Machine-learning estimates, not calculations

AlInP2 (112) [zincblende (110)] covered by Nb2AlC (0001) / ML-estimated r²SCAN+rVV10 (remark: this method failed a lab check: work of separation) / ideal work of separation (W_sep) 3.1 J/m^2
P-31m Ta2N(0001) on Pnma Sr2Ge(100) / ML-estimated r²SCAN+rVV10 (remark: this method failed a lab check: work of separation) / ideal work of separation (W_sep) 1.6 J/m^2
BaCu2Se2 (001) covered by Sn (110) / ML-estimated r²SCAN+rVV10 (remark: this method failed a lab check: work of separation) / ideal work of separation (W_sep) 1.2 J/m^2
R-3m YOF(01-12) on R-3m RbDyO2(10-14) / ML-estimated r²SCAN+rVV10 / ideal work of separation (W_sep) 1 J/m^2
GdAlO3 (110) covered by Cu3Ge (100) / ML-estimated r²SCAN+rVV10 (remark: this method failed a lab check: work of separation) / ideal work of separation (W_sep) 0.8 J/m^2
tetragonal BaTiO3 (110) covered by Sb2Se3 (100) / ML-estimated r²SCAN+rVV10 / ideal work of separation (W_sep) 0.5 J/m^2
ScNiBi (110) covered by LaRh2 (110) / ML-estimated r²SCAN+rVV10 (remark: this method failed a lab check: work of separation) / ideal work of separation (W_sep) 2.5 J/m^2
Nb21S8 (110) covered by Pd (100) / ML-estimated r²SCAN+rVV10 / ideal work of separation (W_sep) 4.7 J/m^2
ZnSiO3 (110) covered by AlGaN2 (010) [wurtzite (10-10)] / ML-estimated r²SCAN+rVV10 / ideal work of separation (W_sep) 1 J/m^2
cubic CdS (100) covered by CoB (110) / ML-estimated r²SCAN+rVV10 (remark: this method failed a lab check: work of separation) / ideal work of separation (W_sep) 2.1 J/m^2
ZnAl2O4 (110) covered by LiCoO2 (10-14) / ML-estimated r²SCAN+rVV10 / ideal work of separation (W_sep) 1.4 J/m^2
F-43m BeTe(110) on P-4m2 InGaSb2(100) [zincblende (110)] / ML-estimated r²SCAN+rVV10 / ideal work of separation (W_sep) 0.3 J/m^2
SnO2 (100) covered by OsP2 (010) / ML-estimated r²SCAN+rVV10 / ideal work of separation (W_sep) 1.7 J/m^2
CaF2 (110) covered by CuGaSe2 (110) / ML-estimated r²SCAN+rVV10 / ideal work of separation (W_sep) 0.7 J/m^2
Fm-3m PtSn2(111) on Pm-3m BaMoO3(100) / ML-estimated r²SCAN+rVV10 / ideal work of separation (W_sep) 1.1 J/m^2
Pnma SrY2O4(001) on F-43m ZnSe(110) / ML-estimated r²SCAN+rVV10 / ideal work of separation (W_sep) 0.7 J/m^2
ZrRu (100) covered by NbGe2 (0001) / ML-estimated r²SCAN+rVV10 / ideal work of separation (W_sep) 4.2 J/m^2
BaAgP (0001) covered by HfN (100) / ML-estimated r²SCAN+rVV10 (remark: this method failed a lab check: work of separation) / ideal work of separation (W_sep) 0.4 J/m^2
CaCl2 (100) covered by PdSb2 (100) / ML-estimated r²SCAN+rVV10 (remark: this method failed a lab check: work of separation) / ideal work of separation (W_sep) 0.3 J/m^2
SrZnO2 (101) covered by Ag3PS4 (100) / ML-estimated r²SCAN+rVV10 / ideal work of separation (W_sep) 0.9 J/m^2
CaTiO3 (100) covered by Cu3VS4 (110) / ML-estimated r²SCAN+rVV10 / ideal work of separation (W_sep) 0.9 J/m^2
Pnnm CrB4(100) on P63mc BeO(10-10) / ML-estimated r²SCAN+rVV10 (remark: this method failed a lab check: work of separation) / ideal work of separation (W_sep) 1.7 J/m^2
hexagonal MoTe2 (0001) covered by Mo2C (101) / ML-estimated r²SCAN+rVV10 (remark: this method failed a lab check: work of separation) / ideal work of separation (W_sep) 1.5 J/m^2
Mo5Si3 (101) covered by NdCd (111) / ML-estimated r²SCAN+rVV10 / ideal work of separation (W_sep) 3.1 J/m^2
Ni2Ge (101) covered by LaCu2 (0001) / ML-estimated r²SCAN+rVV10 / ideal work of separation (W_sep) 2.7 J/m^2
La2BiO2 (101) covered by TiTc (110) / ML-estimated r²SCAN+rVV10 / ideal work of separation (W_sep) 2 J/m^2
Nb (110) deposited on corundum-type Ga2O3 (0001) / ML-estimated r²SCAN+rVV10 (remark: this method failed a lab check: a work of adhesion's change between two substrates) / separation work 1.9 J/m^2
WP2 (010) covered by Ta2Te3 (20-1) / ML-estimated r²SCAN+rVV10 / ideal work of separation (W_sep) 0.3 J/m^2
BAs (110) covered by FeF2 (101) / ML-estimated r²SCAN+rVV10 / ideal work of separation (W_sep) 1.4 J/m^2
BiNbO4 (010) covered by Pt (111) / ML-estimated r²SCAN+rVV10 (remark: this method failed a lab check: work of separation) / ideal work of separation (W_sep) 0.8 J/m^2
WB2 (10-12) covered by TiRu (100) / ML-estimated r²SCAN+rVV10 / ideal work of separation (W_sep) 5.2 J/m^2
Y (0001) deposited on ZnGa2O4 (001) / ML-estimated r²SCAN+rVV10 (remark: this method failed a lab check: a work of adhesion's change between two substrates) / separation work 2.5 J/m^2